# Output of a DFT surrogate for real and hypothetical materials

[ML-DFT-r2SCAN] Y2Ga2Al3 (20-1) surface [C2/m]: γ_surf = 1.20 J m⁻²
[ML-r2SCAN+rVV10] antifluorite-structured Li2O (110) with a Cu (001) overlayer (remark: this method failed a lab check): interface separation energy = 1.11 J m⁻²
[ML-r2SCAN+rVV10] Cs2Cd2AsI3 [P-4m2]: estimated band gap Eg = 1.49 eV
[ML-r2SCAN+rVV10] amorphous Hf76Al13Ge11 oxynitride with 19% N (remark: a learned potential made the glass): elastic modulus = 151 GPa
[ML-r2SCAN+rVV10] Ba2Sb2O7 [Imma], (001) surface: ionization energy = 5.11 eV
[ML-DFT-r2SCAN] La4N2Se3 (001) surface [C2/m], from the bulk band edges: ionization energy = 5.29 eV
[ML-DFT-r2SCAN] Al3BP4 (312) surface [Cm], from the bulk band edges: ionization energy = 5.65 eV
[ML-DFT-r2SCAN] Ni5Zn21 [P-43m]: shear modulus = 56 GPa
[ML-DFT-r2SCAN] bcc copper, isolated Sn solute atom: solution energy relative to the elemental solute = 0.59 eV
[ML-DFT-r2SCAN] amorphous Si66Fe25Ti9 oxynitride with 36% N (remark: a learned potential made the glass): ΔE_form = -2.07 eV/atom
[ML-RPBE] TiCo [Pnma], (100) surface: RPBE-calculated adsorption energy E_ads for CO = -2.10 eV
[ML-DFT-r2SCAN] amorphous 57Al2O3-43Sc2O3 (mol%) (remark: a learned potential made the glass): estimated band gap including tail states = 4.13 eV